Machine-learning estimates, not calculations

ML-predicted r2SCAN+rVV10 gives barium zinc oxysulfide (110) with a NdCd(110) overlayer (remark: this method failed a lab check: work of separation) an interface separation energy of 2.14 J m-2.
ML-predicted r2SCAN+rVV10 gives thorium oxytelluride (001) with a cadmium tin arsenide (100) overlayer an interface separation energy of 0.38 J m-2.
ML-predicted r2SCAN+rVV10 gives Fd-3m TiW(100) [bcc (100)] on Fm-3m Cu(100) an interface separation energy of 3.46 J m-2.
ML-predicted r2SCAN+rVV10 gives platinum(111)/indium oxide (01−12) (corundum type) (remark: this method failed a lab check: a work of adhesion's change between two substrates) a work of interfacial separation per unit area of 1.76 J m-2.
ML-predicted r2SCAN+rVV10 predicts that yttrium sesquicarbide (100) with a palladium monosilicide (101) overlayer has an interface separation energy of 2.02 J m-2.
ML-predicted r2SCAN+rVV10 predicts that nickel disilicide (111) with a discandium carbide (0001) overlayer has an interface separation energy of 3.21 J m-2.
ML-predicted r2SCAN+rVV10 predicts that scandium aluminate (110) with a Ta2Ni(110) overlayer (remark: this method failed a lab check: work of separation) has an interface separation energy of 3.1 J m-2.
ML-predicted r2SCAN+rVV10 gives TiRu(111) with a ruthenium dioxide (100) overlayer an interface separation energy of 4.93 J m-2.